film of crystalline IrFe on a-ZrO2 by ML-DFT (r2SCAN) (remark: a learned potential made the glass; this method failed a lab check) → effective gate work function φ_m,eff 4.67 eV
film of NiV on a-SiO2 by ML-DFT (r2SCAN) (remark: a learned potential made the glass; this method failed a lab check) → effective gate work function φ_m,eff 4.25 eV
film of LaZr on a-HfSiO4 by ML-DFT (r2SCAN) (remark: a learned potential made the glass; this method failed a lab check) → effective gate work function φ_m,eff 3.70 eV
film of CrV on a-Al2O3 by ML-DFT (r2SCAN) (remark: a learned potential made the glass; this method failed a lab check) → effective gate work function φ_m,eff 3.92 eV
W3Y on amorphous HfO2 by ML-DFT (r2SCAN) (remark: a learned potential made the glass; this method failed a lab check) → effective gate work function φ_m,eff 3.38 eV
film of Ca3Cu on a-HfSiO4 by ML-DFT (r2SCAN) (remark: a learned potential made the glass; this method failed a lab check) → effective gate work function φ_m,eff 3.68 eV
film of largely disordered SbY on a-ZrO2 by ML-DFT (r2SCAN) (remark: a learned potential made the glass; this method failed a lab check) → effective gate work function φ_m,eff 3.55 eV
YSc on amorphous HfO2 with 2 O/nm² between them by ML-DFT (r2SCAN) (remark: a learned potential made the glass; this method failed a lab check) → effective gate work function φ_m,eff 3.34 eV
Y3Pd on amorphous ZrO2 by ML-DFT (r2SCAN) (remark: a learned potential made the glass; this method failed a lab check) → effective gate work function φ_m,eff 3.57 eV
film of crystalline NiW on a-HfO2, with 7 interfacial O atoms per nm² by ML-DFT (r2SCAN) (remark: a learned potential made the glass; this method failed a lab check) → effective gate work function φ_m,eff 4.76 eV
film of Tc3Ti on a-HfSiO4 by ML-DFT (r2SCAN) (remark: a learned potential made the glass; this method failed a lab check) → effective gate work function φ_m,eff 4.22 eV
film of Al3Mg on a-ZrO2 by ML-DFT (r2SCAN) (remark: a learned potential made the glass; this method failed a lab check) → effective gate work function φ_m,eff 3.58 eV
film of crystalline ScRh on a-Al2O3 by ML-DFT (r2SCAN) (remark: a learned potential made the glass; this method failed a lab check) → effective gate work function φ_m,eff 3.75 eV
film of crystalline Hf3NbN4 on a-HfSiO4 by ML-DFT (r2SCAN) (remark: a learned potential made the glass; this method failed a lab check) → effective gate work function φ_m,eff 4.86 eV
film of OsZr on a-Al2O3 by ML-DFT (r2SCAN) (remark: a learned potential made the glass; this method failed a lab check) → effective gate work function φ_m,eff 3.62 eV
film of crystalline Nb3AlN4 on a-HfSiO4, with 7 interfacial O atoms per nm² by ML-DFT (r2SCAN) (remark: a learned potential made the glass; this method failed a lab check) → effective gate work function φ_m,eff 5.14 eV
Zr3Ni on amorphous HfO2 by ML-DFT (r2SCAN) (remark: a learned potential made the glass; this method failed a lab check) → effective gate work function φ_m,eff 3.50 eV
film of CaIr on a-ZrO2 by ML-DFT (r2SCAN) (remark: a learned potential made the glass; this method failed a lab check) → effective gate work function φ_m,eff 3.59 eV
film of N3Ta on a-SiO2 by ML-DFT (r2SCAN) (remark: a learned potential made the glass; this method failed a lab check) → effective gate work function φ_m,eff 4.13 eV
crystalline Zr3TaN4 on amorphous HfO2 with 4.5 O/nm² between them by ML-DFT (r2SCAN) (remark: a learned potential made the glass; this method failed a lab check) → effective gate work function φ_m,eff 4.14 eV
film of Ca3Au on a-SiO2 by ML-DFT (r2SCAN) (remark: a learned potential made the glass; this method failed a lab check) → effective gate work function φ_m,eff 3.00 eV
film of CaCd on a-HfO2, with 7 interfacial O atoms per nm² by ML-DFT (r2SCAN) (remark: a learned potential made the glass; this method failed a lab check) → effective gate work function φ_m,eff 3.65 eV
film of OsCo on a-Al2O3 by ML-DFT (r2SCAN) (remark: a learned potential made the glass; this method failed a lab check) → effective gate work function φ_m,eff 4.58 eV